melt-quenched amorphous Al₂₀Si₅C₃₈H₃₇ (ρ = 2.093 g/cm³) | ML-r2SCAN+rVV10 (remark: a learned potential made the glass) | Young's modulus (Y) 140 GPa